Estimated by a model fitted to DFT

ZrGe (010) [Pnma]/Ti2AlC (0001) [P6_3/mmc] was studied in ML-predicted r2SCAN+rVV10, where its work of separation equals 3.5 J/m². LaPt2 (111) [Fd-3m]/Si2N2O (100) [Cmc2_1] was studied in ML-predicted r2SCAN+rVV10 (remark: this method failed a lab check: work of separation), where its work of separation equals 4 J/m². IrO2 (101) [P4_2/mnm]/CaAl4O7 (100) [C2/c] was studied in ML-predicted r2SCAN+rVV10 (remark: this method failed a lab check: work of separation), where its work of separation equals 1.5 J/m². Within ML-predicted r2SCAN+rVV10, P6222 NbGe2(0001) on R-3c AlF3(10-11) (remark: this method failed a lab check: work of separation) is found to have a work of separation of 1 J/m². Within ML-predicted r2SCAN+rVV10, Lu (0001) [P6_3/mmc]/Ti2N (111) [P4_2/mnm] is found to have a work of separation of 3.2 J/m². LuIr2 (110) [Fd-3m]/TiRe (100) [Pm-3m] was studied in ML-predicted r2SCAN+rVV10, where its work of separation equals 5.5 J/m². Cu (110) [Fm-3m]/AlF3 (01-12) [R-3c] was studied in ML-predicted r2SCAN+rVV10 (remark: this method failed a lab check: work of separation), where its work of separation equals 0.4 J/m². Within ML-predicted r2SCAN+rVV10, Hf5Si3 (10-10) [P6_3/mcm]/NbB2 (0001) [P6/mmm] is found to have a work of separation of 4.9 J/m². Within ML-predicted r2SCAN+rVV10, Zr3GeO8 (001) [I-42m]/Sr3P2O8 (01-12) [R-3m] is found to have a work of separation of 1 J/m². Ac (100) [Fm-3m]/MnAl (001) [P4/mmm] was studied in ML-predicted r2SCAN+rVV10, where its work of separation equals 2.4 J/m². SiC (110) [F-43m]/CsH (100) [Fm-3m] was studied in ML-predicted r2SCAN+rVV10, where its work of separation equals 1.3 J/m². Within ML-predicted r2SCAN+rVV10, B6As (10-11) [R-3m]/Te (10-10) [P3_121] is found to have a work of separation of 1.7 J/m². Within ML-predicted r2SCAN+rVV10, LaCuO3 (01-12) [R-3c]/Rb3AuO (100) [Pm-3m] (remark: this method failed a lab check: work of separation) is found to have a work of separation of 1.7 J/m². Rb2Se (110) [Fm-3m]/TiNiSn (110) [F-43m] was studied in ML-predicted r2SCAN+rVV10, where its work of separation equals 1.1 J/m². ZrMo2 (111) [Fd-3m]/YPt2 (111) [Fd-3m] was studied in ML-predicted r2SCAN+rVV10, where its work of separation equals 5 J/m². Within ML-predicted r2SCAN+rVV10, P42/mnm RuO2(110) on Pnnm NiSb2(101) is found to have a work of separation of 1.5 J/m². Al (110) [Fm-3m]/MoO2 (100) [P4_2/mnm] was studied in ML-predicted r2SCAN+rVV10, where its work of separation equals 1.9 J/m². Within ML-predicted r2SCAN+rVV10, NbB2 (10-11) [P6/mmm]/Ni3N (10-11) [P6_322] is found to have a work of separation of 4.5 J/m². Within ML-predicted r2SCAN+rVV10, NbP (001) [I4_1md]/In (101) [I4/mmm] is found to have a work of separation of 2.8 J/m². Within ML-predicted r2SCAN+rVV10, P4/mmm MnGa(001) on Pa-3 RuTe2(100) (remark: this method failed a lab check: work of separation) is found to have a work of separation of 2.2 J/m². Al(111) on Si-ended Mo3Si(110) (A15 structure) was studied in ML-predicted r2SCAN+rVV10 (remark: this method has passed no lab check, and failed one on pairs that react), where its work of separation equals 2.6 J/m². Within ML-predicted r2SCAN+rVV10, CaSnF6 (01-12) [R-3]/Rb2Se (110) [Fm-3m] is found to have a work of separation of 0.5 J/m². Nb3B2 (110) [P4/mbm]/TiO2 (110) [P4_2/mnm] was studied in ML-predicted r2SCAN+rVV10 (remark: this method failed a lab check: work of separation), where its work of separation equals 2.9 J/m². Zr (0001) bonded to corundum-type Al2O3 (11−20) was studied in ML-predicted r2SCAN+rVV10 (remark: this method failed a lab check: a work of adhesion's change between two substrates), where its work of separation equals 2.3 J/m².